Surrogate-model predictions

At the ML-predicted HSE06 level, the Beᵢ-Ba_Mg complex in MgO (space group Fm-3m, no. 225) shows a binding energy (positive if they attract) (Fermi level at mid-gap) of 0.21 eV.
According to ML-predicted HSE06, the Mnᵢ-Cd_Hf complex in ordered Hf₀.₅Zr₀.₅O₂ (space group Pc, no. 7) (alloy in an ordered configuration) has a binding energy (positive if they attract) (Cd_Hf(-2) + Mn_i(-1) → Cd_Hf–Mn_i(-3)) of 0.18 eV.
According to ML-estimated HSE06, W on Y's site next to interstitial H in cubic Y2O3 (space group Ia-3) has a binding energy (positive if they attract) (W_Y(+2) + H_i(+1) → W_Y–H_i(+3)) of -0.17 eV.
At the surrogate HSE06 level, the Coᵢ-Ga_Al complex in α-Al₂O₃ shows a binding energy (positive if they attract) (Ga_Al(0) + Co_i(-1) → Ga_Al–Co_i(-1)) of 1.25 eV.
At the ML-predicted HSE06 level, Ga on Si's site next to a vacancy of Hf in HfSiO4 (space group I41/amd) shows a binding energy (positive if they attract) (Ga_Si(-1) + v_Hf(-3) → Ga_Si–v_Hf(-4)) of -0.28 eV.
At the estimated HSE06 level, Ti on O's site next to interstitial Ti in rutile TiO2 (space group P42/mnm) shows a binding energy (positive if they attract) (between neutral defects) of 1.66 eV.
At the surrogate HSE06 level, the Nᵢ-Y_Ga complex in wurtzite GaN (space group P6₃mc, no. 186) shows a binding energy (positive if they attract) (Y_Ga(0) + N_i(-1) → Y_Ga–N_i(-1)) of 0.52 eV.
According to ML-predicted HSE06, the Nᵢ-Sb_Si complex in zinc-blende Si₀.₅Ge₀.₅ (space group F-43m, no. 216) (alloy in an ordered configuration) has a binding energy (positive if they attract) (Sb_Si(+1) + N_i(0) → Sb_Si–N_i(+1)) of 0.12 eV.
According to estimated HSE06, the Re_Ca-C_Ca complex in α-CaF₂ has a binding energy (positive if they attract) (between neutral defects) of 2.13 eV.
According to surrogate HSE06, the V_Si-V_N complex in β-Si₃N₄ has a binding energy (positive if they attract) (v_N(-1) + v_Si(-4) → v_N–v_Si(-5)) of -0.39 eV.
At the ML-predicted HSE06 level, the Sn_Hf-In_Hf complex in ferroelectric orthorhombic HfO₂ shows a binding energy (positive if they attract) (In_Hf(0) + Sn_Hf(0) → In_Hf–Sn_Hf(0)) of 0.11 eV.
According to estimated HSE06, the Sc_Si-Br_O complex in quartz (SiO₂) (space group P3₂21, no. 154) has a binding energy (positive if they attract) (Br_O(+1) + Sc_Si(0) → Br_O–Sc_Si(+1)) of 1.6 eV.
According to estimated HSE06, the Siᵢ-P_Si complex in diamond cubic Si (space group Fd-3m, no. 227) has a binding energy (positive if they attract) (P_Si(+1) + Si_i(-1) + e⁻ → P_Si–Si_i(-1)) of 1.51 eV.
At the ML-predicted HSE06 level, Cl on O's site next to interstitial C in beta-Ga2O3 (space group C2/m) shows a binding energy (positive if they attract) (between neutral defects) of -0.08 eV.
According to ML-predicted HSE06, the Nᵢ-As_Ge complex in diamond-cubic Ge (space group Fd-3m, no. 227) has a binding energy (positive if they attract) (As_Ge(+1) + N_i(0) → As_Ge–N_i(+1)) of 0.23 eV.
According to surrogate HSE06, Ba on Al's site next to Si on Al's site in wurtzite AlN (space group P63mc) has a binding energy (positive if they attract) (Fermi level at the conduction band's bottom) of 0.7 eV.
At the ML-estimated HSE06 level, the Niᵢ-Nb_Zr complex in m-ZrO₂ shows a binding energy (positive if they attract) (Nb_Zr(-1) + Ni_i(0) → Nb_Zr–Ni_i(-1)) of 0.43 eV.
According to ML-predicted HSE06, Li on La's site next to interstitial Al in rhombohedral LaAlO3 (space group R-3c) has a binding energy (positive if they attract) (between neutral defects) of 10.92 eV.
According to ML-predicted HSE06, the In_B-Cl_N complex in BN (space group F-43m, no. 216) has a binding energy (positive if they attract) (Cl_N(+1) + In_B(0) → Cl_N–In_B(+1)) of 0.5 eV.
According to ML-HSE06, As on Al's site next to Zr on Al's site in zinc-blende AlAs (space group F-43m) has a binding energy (positive if they attract) (As_Al(0) + Zr_Al(-1) → As_Al–Zr_Al(-1)) of 0.49 eV.
At the ML-predicted HSE06 level, the Liᵢ-Crᵢ complex in cubic BAs (space group F-43m, no. 216) shows a binding energy (positive if they attract) (Cr_i(+1) + Li_i(+1) → Cr_i–Li_i(+2)) of -0.18 eV.
According to ML-predicted HSE06, vanadium at an interstitial site neighboring substitutional Zr on the W site in 2H-WSe₂ has a binding energy (positive if they attract) (Zr_W(-1) + vanadium_i(+2) → Zr_W–vanadium_i(+1)) of 1.36 eV.
According to ML-estimated HSE06, the Mo_W-C_S complex in 2H-WS₂ (space group P6₃/mmc, no. 194) has a binding energy (positive if they attract) (Fermi level at the conduction band's bottom) of -0.16 eV.
According to surrogate HSE06, the Cᵢ-Nb_C complex in 4H-SiC (space group P6₃mc, no. 186) has a binding energy (positive if they attract) (Nb_C(+1) + C_i(-1) → Nb_C–C_i(0)) of 1.95 eV.